According to ML-DFT-r2SCAN, hexagonal YbSrZn (P-62m) has an interband imaginary permittivity ε″ at 2 eV of 9.7.